Values estimated by a neural network:

ML-HSE06 hybrid DFT gives a zinc-site vacancy (VZn) in triclinic ZnMnP7 [P1, no. 1] (remark: further charges may be stable) a (0/-) CTL above the VBM of 0.37 eV.

ML-r2SCAN with HSE06 band edges gives interstitial P in Ca3B2P4 [C2/c] (remark: further charges may be stable) a (0/-) CTL above the VBM of 0.67 eV.

ML-r2SCAN with HSE06 band edges gives a silver-site vacancy (VAg) in cubic AgMgP [F-43m, no. 216] (remark: further charges may be stable) a (0/-) CTL above the VBM of 0.00 eV.

ML-HSE06 hybrid DFT gives N on S's site in Cu3NbSe2S2 [Cmm2] (remark: further charges may be stable) a (0/-) CTL above the VBM of 0.61 eV.

ML-HSE06 hybrid DFT predicts that S vacancy in CsSO2F [P21/m] (remark: further charges may be stable) has a (0/-) CTL above the VBM of 3.68 eV.

ML-r2SCAN with HSE06 band edges gives a selenium substitutional on oxygen (SeO) in tetragonal Cu2SrO2 [I4_1/amd, no. 141] (remark: further charges may be stable) a (0/-) CTL above the VBM of 3.14 eV.

ML-r2SCAN with HSE06 band edges gives a silver substitutional on nickel (AgNi) in orthorhombic Ni3B2N4 [Pnnm, no. 58] (remark: further charges may be stable) a (0/-) CTL above the VBM of 1.07 eV.

ML-r2SCAN with HSE06 band edges gives Mn on Ba's site in BaMnSeF [P4/nmm] (remark: further charges may be stable) a (0/-) CTL above the VBM of 2.22 eV.

ML-r2SCAN+rVV10 with HSE06 band edges gives a calcium substitutional on zirconium (CaZr) in trigonal zirconium diselenide [P-3m1, no. 164] (remark: further charges may be stable) a (0/-) CTL above the VBM of 0.00 eV.

ML-r2SCAN with HSE06 band edges predicts that an iron substitutional on tantalum (FeTa) in monoclinic terbium tantalate [C2/c, no. 15] (remark: further charges may be stable; 4f levels left out) has a (0/-) CTL above the VBM of 1.72 eV.

ML-HSE06 hybrid DFT predicts that a sodium-site vacancy (VNa) in monoclinic InBiNa2S4 [P2/m, no. 10] (remark: further charges may be stable) has a (0/-) CTL above the VBM of 0.08 eV.

ML-r2SCAN+rVV10 with HSE06 band edges gives Ni on Cs's site in CsSc3Te5 [P21/m] (remark: further charges may be stable) a (0/-) CTL above the VBM of 0.41 eV.

ML-r2SCAN with HSE06 band edges predicts that a thallium-site vacancy (VTl) in rhombohedral TlHgN3O6 [R3, no. 146] (remark: further charges may be stable) has a (0/-) CTL above the VBM of 0.94 eV.

ML-r2SCAN with HSE06 band edges gives an iron substitutional on bismuth (FeBi) in orthorhombic bismuth trifluoride (remark: further charges may be stable) a (0/-) CTL above the VBM of 3.45 eV.

ML-DD-RSH-CAM gives N on C's site in C24H34N2O12 [P-1] (remark: further charges may be stable) a (0/-) CTL above the VBM of 3.72 eV.

ML-r2SCAN with HSE06 band edges predicts that a potassium substitutional on barium (KBa) in tetragonal InBa2O3F [P4/nmm, no. 129] (remark: further charges may be stable) has a (0/-) CTL above the VBM of 0.43 eV.

ML-DD-RSH-CAM predicts that Zn on S's site in Ca2ZnHfS5 [Cmc21] (remark: further charges may be stable) has a (0/-) CTL above the VBM of 2.66 eV.

ML-r2SCAN with HSE06 band edges gives Al on Si's site in La2SiO5 [C2/c] (remark: further charges may be stable) a (0/-) CTL above the VBM of 1.16 eV.

ML-DD-RSH-CAM gives S vacancy in BaSrAl2B2S7O3 [P1] (remark: further charges may be stable) a (0/-) CTL above the VBM of 4.02 eV.

ML-HSE06 hybrid DFT predicts that a nitrogen substitutional on sulfur (NS) in cubic TaAg3S4 [P-43m, no. 215] (remark: further charges may be stable) has a (0/-) CTL above the VBM of 0.76 eV.

ML-r2SCAN with HSE06 band edges gives Ra on Y's site in Ra2Y2O5 [C2/m] (remark: further charges may be stable) a (0/-) CTL above the VBM of 1.24 eV.

ML-HSE06 hybrid DFT predicts that a magnesium substitutional on indium (MgIn) in cubic ordered Ga0.25In0.75P [P-43m, no. 215] (remark: further charges may be stable) has a (0/-) CTL above the VBM of 0.05 eV.

ML-r2SCAN with HSE06 band edges gives a beryllium substitutional on aluminum (BeAl) in topaz-type Al2GeO4F2 (remark: further charges may be stable) a (0/-) CTL above the VBM of 2.24 eV.

ML-HSE06 hybrid DFT predicts that N vacancy in Cu2MgC6O6N6 [R-3] (remark: further charges may be stable) has a (0/-) CTL above the VBM of 2.70 eV.

ML-r2SCAN with HSE06 band edges predicts that a vanadium-on-europium antisite in orthorhombic EuV2O9I [Pbcm, no. 57] (remark: further charges may be stable) has a (0/-) CTL above the VBM of 2.38 eV.

ML-HSE06 hybrid DFT gives O vacancy in La2O3 [Ia-3] (remark: further charges may be stable) a (0/-) CTL above the VBM of 4.65 eV.

ML-HSE06 hybrid DFT gives the phosphorus self-interstitial (P_i) in orthorhombic ZnPN2 [Pna2_1, no. 33] (remark: further charges may be stable) a (0/-) CTL above the VBM of 2.61 eV.

ML-r2SCAN with HSE06 band edges predicts that Sc vacancy in Sc3SbO3 [I-43m] (remark: further charges may be stable) has a (0/-) CTL above the VBM of 0.00 eV.

ML-r2SCAN+rVV10 with HSE06 band edges predicts that an indium-site vacancy (VIn) in tetragonal GaInCuAgTe4 [I-4, no. 82] (remark: further charges may be stable) has a (0/-) CTL above the VBM of 0.04 eV.

ML-r2SCAN+rVV10 with HSE06 band edges gives a silver-site vacancy (VAg) in orthorhombic Ag6Cu3Tl3Sc6Se17 [Fmm2, no. 42] (remark: further charges may be stable) a (0/-) CTL above the VBM of 0.01 eV.

ML-r2SCAN with HSE06 band edges predicts that the hydrogen interstitial (H_i) in orthorhombic magnesium niobate [Pbcn, no. 60] (remark: further charges may be stable) has a (0/-) CTL above the VBM of 4.51 eV.

ML-r2SCAN with HSE06 band edges gives a carbon substitutional on antimony (CSb) in tetragonal AlPd2Hf2Sb [I-42d, no. 122] (remark: further charges may be stable) a (0/-) CTL above the VBM of 0.12 eV.